Estimates for ideal, clean interfaces

We ran ML-r2SCAN+rVV10 on rutile RuO<sub>2</sub>(110) grown on cubic Pd<sub>3</sub>Sn(100) and found that its work of interfacial separation is 1.86 J m-2.
We ran ML-r2SCAN+rVV10 on fcc Ag(111) grown on cubic LaB<sub>6</sub>(111) and found that its work of interfacial separation is 1.6 J m-2.
When Fm-3m PtSn2(110) on P63/mmc AlTi4N3(0001) is calculated with ML-r2SCAN+rVV10, the work of interfacial separation is 3.29 J m-2.
We ran ML-r2SCAN+rVV10 on cubic CuI(100) grown on orthorhombic RuP<sub>2</sub>(101) and found that its work of interfacial separation is 0.93 J m-2.
When tetragonal Nb<sub>5</sub>Te<sub>4</sub>(110) grown on trigonal CaMg<sub>2</sub>Bi<sub>2</sub>(10-11) is calculated with ML-r2SCAN+rVV10 (remark: this method failed a lab check: work of separation), the work of interfacial separation is 0.49 J m-2.
We ran ML-r2SCAN+rVV10 on CuZn(110)/InTaO<sub>4</sub>(010) (remark: this method failed a lab check: a work of adhesion's change between two substrates) and found that its work of separation (WoS) is 1.43 J m-2.
When Ir(111)/BeO(10−10) is calculated with ML-r2SCAN+rVV10 (remark: this method failed a lab check: a work of adhesion's change between two substrates), the work of separation (WoS) is 0.79 J m-2.
We ran ML-r2SCAN+rVV10 on orthorhombic BaAg<sub>2</sub>(112) grown on tetragonal MoSi<sub>2</sub>(101) and found that its work of interfacial separation is 2.16 J m-2.
When cubic ScAl<sub>3</sub>(100) grown on tetragonal Ta<sub>2</sub>Ni(101) is calculated with ML-r2SCAN+rVV10, the work of interfacial separation is 4.24 J m-2.
When Fm-3m Cu(111) on Pa-3 PdSb2(100) is calculated with ML-r2SCAN+rVV10, the work of interfacial separation is 1.88 J m-2.
When orthorhombic GaO<sub>2</sub>H(100) grown on hexagonal Si<sub>3</sub>N<sub>4</sub>(11-20) is calculated with ML-r2SCAN+rVV10, the work of interfacial separation is 1.26 J m-2.
When orthorhombic Pt<sub>2</sub>Ge<sub>3</sub>(201) grown on cubic AuZn(100) is calculated with ML-r2SCAN+rVV10, the work of interfacial separation is 2.15 J m-2.